amorphous 70.9Al$_{2}$O$_{3}$·29.1ZnO by ML-r²SCAN+rVV10 (remark: a learned potential made the glass) -> mean coordination of the cations 4.48
ErZn12 on β-Ga2O3(-201) by ML-r²SCAN with HSE06 band edges (remark: this method failed a lab check; 4f levels left out) -> hole barrier 4.26 eV
ordered Ca$_{0.25}$Sr$_{0.75}$Te (No. 221) by ML-r²SCAN+rVV10 and r²SCAN -> electron Frohlich coupling 1.41
Ta$_{5}$Ga$_{2}$ (No. 12) by ML-r²SCAN -> interband ε2 (0.5 eV) 69
K$_{2}$Nd$_{3}$Sb$_{4}$S$_{13}$ (No. 167) by ML-r²SCAN+rVV10 -> hydrostatic bulk modulus 32 GPa
CdBOF$_{3}$ (No. 14) by ML-r²SCAN -> minimum lattice thermal conductivity 1.06 W/(m K)
Sr$_{3}$Ge$_{2}$Pd$_{2}$ (No. 12) by ML-r²SCAN -> permittivity at 633 nm (ε1) 0.0
SrHfF6 (Cmme), (001) surface by ML-r²SCAN -> predicted gap at face 7.16 eV